Calculated results with some random noise added

monoclinic HfO2 (space group P21/c), La on Hf's site next to Sn on Hf's site by approximate HSE06 (remark: the host may rearrange around La_Hf–Sn_Hf(+1); the host may rearrange around La_Hf(+1)) => binding energy Eb for La_{Hf}^1+ + Sn_{Hf}^0 -> (La_{Hf}-Sn_{Hf})^1+ (positive if bound) 0.6 eV
wurtzite aluminium nitride, titanium-zirconium pair (TiAl–ZrAl) by approximate HSE06 => binding energy Eb for Ti_{Al}^1- + Zr_{Al}^1- -> (Ti_{Al}-Zr_{Al})^2- (positive if bound) 0.53 eV